Machine-learning estimates for possibly hypothetical materials (not calculations):

ML-r2SCAN+rVV10 run on R-3c GaF3(01-12) on P-6m2 WN(10-10) (remark: this method failed a lab check) finished: work of separation = 0.7 J/m²
ML-r2SCAN+rVV10 run on hexagonal Mg (0001) on a cubic YMg (100) substrate, fit 4 (remark: this method failed a lab check) finished: work of separation = 1.6 J/m²
ML-r2SCAN+rVV10 run on rhombohedral AlF₃ (011̄2) on an orthorhombic GeAsSe (001) substrate (remark: this method failed a lab check) finished: work of separation = 0.2 J/m²
ML-r2SCAN+rVV10 run on P-4m2 InGaAs2(100) [zincblende (110)] on P63/mmc Lu(0001) (remark: this method failed a lab check) finished: work of separation = 2.6 J/m²
ML-r2SCAN+rVV10 run on Pm-3n V3Sn(100) on P63/mmc Ti3Al(0001) (remark: this method failed a lab check) finished: work of separation = 4.1 J/m²
ML-r2SCAN+rVV10 run on cubic BaO (100) on a rhombohedral BaTiF₆ (112̄0) substrate (remark: this method failed a lab check) finished: work of separation = 0.4 J/m²
ML-r2SCAN+rVV10 run on cubic LaSn₃ (110) on a tetragonal BaSe₃ (001) substrate, fit 2 (remark: this method failed a lab check) finished: work of separation = 1.4 J/m²
ML-r2SCAN+rVV10 run on orthorhombic BaNb₂O₆ (010) on a trigonal Ge₂Sb₂Te₅ (0001) substrate (remark: this method failed a lab check) finished: work of separation = 0.3 J/m²